Learned estimates of DFT results for real and hypothetical materials (not first-principles results):

crystal & method & remark & work of separation [J/m²] \\
\hline
Li(110) on CeO2(111) (fluorite structure) & ML-r2SCAN+rVV10 & this method failed a lab check & 1.9 \\